# Learned estimates of DFT results for known or invented materials

ML-r2SCAN+rVV10 run on Pt2TeSe4(10-11) in P-3 finished: work function φ = 5.13 eV
ML-HSE06+SOC run on ZnCdSe (25% Zn)/In0.5Al0.5As0.75Sb0.25 heterojunction, strained to AlAs (110) (remark: this method failed a lab check) finished: valence band lineup (first layer measured from the second layer) = -1.02 eV
ML-r2SCAN+rVV10 with HSE06 band edges run on Zr5Si3(10-10) [P6_3/mcm] on a SrCaSi(100) [Pnma] substrate (remark: this method failed a lab check) finished: φBn = 0.09 eV
ML-r2SCAN+U run on Ba2Gd2Mg2Ti2O11 in Pmc2_1 (remark: without LO-TO splitting) finished: highest optical phonon frequency at Γ = 764 cm-1
ML-RPBE run on Zn3NiGa3(20-1) in C2/m finished: hydrogen adsorption energy calculated with the RPBE functional = 0.19 eV
ML-r2SCAN+rVV10 run on amorphous Pd82Lu12Y6 oxide (remark: a learned potential made the glass) finished: formation energy E_f = -1.38 eV/atom
ML-PBEsol run on La2AlO4 in P2_1/c finished: elastic shear modulus = 51 GPa
ML-r2SCAN run on Sc12Co5Ga(110) in Immm finished: E_surf = 1.46 J m-2